Surrogate-model predictions

We ran ML-r2SCAN+rVV10 on a ZrNi3(0001)/Nb4AlC3(0001) stack and found that its interface separation energy is 4.52 J m⁻².
We ran ML-r2SCAN+rVV10 on an Ac(111)/NbRh3(100) stack and found that its interface separation energy is 3.63 J m⁻².
We ran ML-r2SCAN+rVV10 on a TiAl(101)/WB(001) stack and found that its interface separation energy is 4.38 J m⁻².
We ran ML-r2SCAN+rVV10 on a FePt(001)/ZrIr3(100) stack and found that its interface separation energy is 6.83 J m⁻².
When an Ir3Si(101)/CuAlS2(103) stack is calculated with ML-r2SCAN+rVV10 (remark: this method failed a lab check: work of separation), the interface separation energy is 2.1 J m⁻².
We ran ML-r2SCAN+rVV10 on an AlTi4N3(0001)/ThSe(100) stack and found that its interface separation energy is 2.36 J m⁻².
When a Mo3Ga(110)/cubic CuI(110) stack is calculated with ML-r2SCAN+rVV10 (remark: this method failed a lab check: work of separation), the interface separation energy is 1.96 J m⁻².
When I4/mmm In(001) on Fddd TiGe2(010) is calculated with ML-r2SCAN+rVV10, the interface separation energy is 1.52 J m⁻².
We ran ML-r2SCAN+rVV10 on Fm-3m Co2MnSi(110) on Pm-3m SrHg(110) and found that its interface separation energy is 2.21 J m⁻².
When a MnPd(110)/Y3Ge4(001) stack is calculated with ML-r2SCAN+rVV10, the interface separation energy is 2.62 J m⁻².
When a Pd3Sn(111)/FeCo(110) stack is calculated with ML-r2SCAN+rVV10, the interface separation energy is 3.44 J m⁻².
We ran ML-r2SCAN+rVV10 on a Bi(0001)/HfTe3(001) stack and found that its interface separation energy is 0.43 J m⁻².